Estimates for ideal, clean interfaces

| formula | theory | work of separation [J/m²] |
|---|---|---|
| Fm-3m Rh(111) on I41/amd YSi2(001) | ML-estimated r2SCAN+rVV10 | 4.37 |
| P4/nmm PbClF(001) on Pm-3m ScF3(100) | ML-estimated r2SCAN+rVV10 | 0.47 |